Output of a DFT surrogate for materials that may not exist (not simulated directly)

1. amorphous Sn82Ga9In9 oxide: ML-r²SCAN (remark: a learned potential made the glass) static dielectric constant 14.6
2. glassy Si-B-Sn-O-N (cation ratio Si:B:Sn = 62:23:15, N/(N+O) = 0.06): ML-r²SCAN (remark: a learned potential made the glass) static dielectric constant 5.05
3. amorphous Nb94La6 oxide: ML-r²SCAN (remark: a learned potential made the glass) static dielectric constant 24.3
4. amorphous Hf51Zr23Ti16Ge10 oxide: ML-r²SCAN (remark: a learned potential made the glass) static dielectric constant 19.9
5. glassy Ti–In–Se (26 at.% Ti, 23 at.% In and 51 at.% Se): ML-r²SCAN (remark: a learned potential made the glass) static dielectric constant 25.0
6. glassy Si-Sc-O-N (cation ratio Si:Sc = 70:30, N/(N+O) = 0.5): ML-r²SCAN (remark: a learned potential made the glass) static dielectric constant 10.6
7. glassy Al0.51Hf0.39Nb0.1Ox: ML-r²SCAN (remark: a learned potential made the glass) static dielectric constant 14.3
8. glassy Mg0.54Si0.46Ox: ML-r²SCAN (remark: a learned potential made the glass) static dielectric constant 7.30
9. glassy As–Sb–Se (15 at.% As, 33 at.% Sb and 52 at.% Se): ML-r²SCAN (remark: a learned potential made the glass) static dielectric constant 24.1
10. amorphous Si37N28H35 at 2.331 g/cm³: ML-r²SCAN (remark: a learned potential made the glass) static dielectric constant 7.6
11. glassy ZrTaOx (Zr:Ta = 80:20): ML-r²SCAN (remark: a learned potential made the glass) static dielectric constant 23.3
12. glassy Si0.39Hf0.26Ti0.18B0.17Ox: ML-r²SCAN (remark: a learned potential made the glass) static dielectric constant 8.6
13. amorphous Si72Ca16Ge12 oxide: ML-r²SCAN (remark: a learned potential made the glass) static dielectric constant 5.51
14. glassy Ga–As–Se (19 at.% Ga, 34 at.% As and 47 at.% Se): ML-r²SCAN (remark: a learned potential made the glass) static dielectric constant 13.3
15. glassy La-Si-Mg-O-N (cation ratio La:Si:Mg = 56:38:6, N/(N+O) = 0.22): ML-r²SCAN (remark: a learned potential made the glass) static dielectric constant 18.6
16. amorphous Pb63Ti37 oxide: ML-r²SCAN (remark: a learned potential made the glass) static dielectric constant 23.4
17. amorphous Ti57Zr43 oxide: ML-r²SCAN (remark: a learned potential made the glass) static dielectric constant 27.5
18. glassy Si0.66Mg0.19Ti0.15Ox: ML-r²SCAN (remark: a learned potential made the glass) static dielectric constant 6.34
19. amorphous Sn69Si31 oxide: ML-r²SCAN (remark: a learned potential made the glass) static dielectric constant 10.7
20. amorphous Zr81Sr10Co9 oxide: ML-r²SCAN (remark: a learned potential made the glass) static dielectric constant 21.8
21. glassy Zr0.5Al0.27Nb0.13Y0.1Ox: ML-r²SCAN (remark: a learned potential made the glass) static dielectric constant 19.5
22. glassy In–Ge–Se (3 at.% In, 9 at.% Ge and 88 at.% Se): ML-r²SCAN (remark: a learned potential made the glass) static dielectric constant 8.9
23. amorphous Si64C26H10 at 2.085 g/cm³: ML-r²SCAN (remark: a learned potential made the glass) static dielectric constant 13.3
24. amorphous Si66Mg19Sc15 oxide: ML-r²SCAN (remark: a learned potential made the glass) static dielectric constant 6.48